ML estimates (not first-principles results)

I4/mmm VNi3(101) on F-43m AlAs(110), fit 2 was studied in ML-r²SCAN+rVV10 (remark: this method failed a lab check), where its interfacial work of separation equals 3.30 J/m2.
the c-BN(100)/trigonal La$_{2}$O$_{3}$(0001) interface was studied in ML-r²SCAN+rVV10 (remark: this method failed a lab check), where its interfacial work of separation equals 2.63 J/m2.
Within ML-r²SCAN+rVV10, the MAX-phase Zr$_{2}$InN(0001)/rhombohedral CdCN$_{2}$(01$\bar{1}$2) interface (remark: this method failed a lab check) is found to have an interfacial work of separation of 2.99 J/m2.
the body-centered tetragonal In(101)/monoclinic ZrSe$_{3}$(001) interface was studied in ML-r²SCAN+rVV10 (remark: this method failed a lab check), where its interfacial work of separation equals 0.59 J/m2.
I41/amd TaBO4(100) on R-3m NaLuS2(10-14) was studied in ML-r²SCAN+rVV10 (remark: this method failed a lab check), where its interfacial work of separation equals 0.90 J/m2.
Within ML-r²SCAN+rVV10, the cubic GaSb(111)A/cubic SrTl(100) interface (remark: this method failed a lab check) is found to have an interfacial work of separation of 1.44 J/m2.
the bcc Na(110)/HgTiO$_{3}$(0001) (R$\bar{3}$) interface was studied in ML-r²SCAN+rVV10 (remark: this method failed a lab check), where its interfacial work of separation equals 2.12 J/m2.
the rhombohedral La$_{2}$GeI$_{2}$(0001)/defect chalcopyrite ZnIn$_{2}$Se$_{4}$(100) interface was studied in ML-r²SCAN+rVV10 (remark: this method failed a lab check), where its interfacial work of separation equals 0.12 J/m2.
Within ML-r²SCAN+rVV10, the rutile IrO$_{2}$(110)/orthorhombic HfSi$_{2}$(010) interface (remark: this method failed a lab check) is found to have an interfacial work of separation of 4.37 J/m2.
Within ML-r²SCAN+rVV10, Cmcm KCuO2(010) on Fd-3m Ge(110) (remark: this method failed a lab check) is found to have an interfacial work of separation of 0.22 J/m2.
Fm-3m K2Se(110) on Pbca HfO2(001) was studied in ML-r²SCAN+rVV10 (remark: this method failed a lab check), where its interfacial work of separation equals 0.88 J/m2.
the Ruddlesden-Popper Ca$_{3}$Ti$_{2}$O$_{7}$(100)/orthorhombic PtSi(100) interface, lattice match 3 was studied in ML-r²SCAN+rVV10 (remark: this method failed a lab check), where its interfacial work of separation equals 1.80 J/m2.
Within ML-r²SCAN+rVV10, the orthorhombic Ca$_{3}$AsN(100)/trigonal ZrS$_{2}$(0001) interface (remark: this method failed a lab check) is found to have an interfacial work of separation of 0.94 J/m2.
the hexagonal Dy(0001)/cubic LaPd$_{3}$(111) interface was studied in ML-r²SCAN+rVV10 (remark: this method failed a lab check), where its interfacial work of separation equals 2.82 J/m2.
an orthorhombic Ag₂BaSnSe₄(010)/tetragonal ScVO₄(100) junction was studied in ML-r²SCAN+rVV10 (remark: this method failed a lab check), where its interfacial work of separation equals 0.53 J/m2.
Within ML-r²SCAN+rVV10, the zinc-blende ZnTe(110)/tetragonal CaO$_{2}$(001) interface (remark: this method failed a lab check) is found to have an interfacial work of separation of 0.27 J/m2.
Within ML-r²SCAN+rVV10, the MAX-phase V$_{2}$GaC(0001)/tetragonal TeO$_{2}$(100) interface (remark: this method failed a lab check) is found to have an interfacial work of separation of 4.62 J/m2.
Within ML-r²SCAN+rVV10, the fcc Au(110)/cubic BAs(100) interface (remark: this method failed a lab check) is found to have an interfacial work of separation of 2.02 J/m2.
Within ML-r²SCAN+rVV10, Fm-3m Ca(100) on C2/c GdNbO4(010) (remark: this method failed a lab check) is found to have an interfacial work of separation of 1.01 J/m2.
Within ML-r²SCAN+rVV10, R-3m Sb(0001) on Pnma GeSe(001) (remark: this method failed a lab check) is found to have an interfacial work of separation of 0.34 J/m2.
Within ML-r²SCAN+rVV10, the cubic ScPd$_{3}$(100)/orthorhombic PbZrO$_{3}$(100) interface (remark: this method failed a lab check) is found to have an interfacial work of separation of 1.35 J/m2.
the cubic LaSe(100)/cubic LiCl(100) interface was studied in ML-r²SCAN+rVV10 (remark: this method failed a lab check), where its interfacial work of separation equals 0.36 J/m2.
the tetragonal MgSiAs$_{2}$(100)/monoclinic AlGa$_{3}$N$_{4}$(010) [wurtzite (11-20)] interface was studied in ML-r²SCAN+rVV10 (remark: this method failed a lab check), where its interfacial work of separation equals 1.47 J/m2.
the hexagonal BN(0001)/C15 ScNi$_{2}$(111) interface was studied in ML-r²SCAN+rVV10 (remark: this method failed a lab check), where its interfacial work of separation equals 0.95 J/m2.